Predictions of a model fitted to DFT for real and hypothetical materials.

the interface between a-Sc0.7Zr0.3TeN0.43 and GaN was studied in ML-r²SCAN with hybrid band edges (remark: a learned potential made the glass; this method failed a lab check), where its conduction band offset (Sc0.7Zr0.3Te1N0.43 minus GaN) equals 0.78 eV. the interface between a-Ti0.9Al0.1N1.3 and SiGe3 was studied in ML-r²SCAN with hybrid band edges (remark: a learned potential made the glass; this method failed a lab check), where its conduction band offset (Ti0.9Al0.1N1.3 minus SiGe3) equals 0.37 eV.